Learned estimates of DFT results for possibly hypothetical materials

With ML-r2SCAN+rVV10, we obtain for dilithium selenide (Li2Se) [R3, No. 146] an electron effective mass of 0.36 electron masses.
With ML-r2SCAN meta-GGA, we obtain for BiGa2S4 [P4/nnc] an electronic permittivity of 6.38.
Calculations on a ScPd/SiGe(100) stack with ML-r2SCAN meta-GGA yield an interface energy of 0.19 J/m².
With ML-HSE06, on the structure from r2SCAN+U, we obtain for magnesium ditantalate (MgTa2O6) [P321, No. 150] an electronic permittivity of 4.45.
With ML-DFT (PBEsol), we obtain for ZrNb4N3 [I4/mmm, No. 139] a formation energy of -1.16 eV per atom.
Calculations on InGaThBr6 [C2/c, No. 15] with ML-r2SCAN+rVV10 yield a shear modulus of 5.4 GPa.
With ML-r2SCAN meta-GGA, we obtain for Cu8Ga7TaO16 [P1, No. 1] a shear modulus of 28.1 GPa.
With ML-r2SCAN with hybrid band edges, we obtain for SiGe3 covered by Ta0.8Zr0.2O2.4 (remark: a learned potential made the glass; this method failed a lab check) an electron barrier of 1.31 eV.